Formula, Symmetry, Theory, Theoretical maximum power conversion efficiency of a 0.5 μm thick solar cell from direct absorption [%]
C15H10ClNO4S, "P-1, no. 2", ML-r²SCAN+rVV10 shifted to the HSE06 gap, 0.4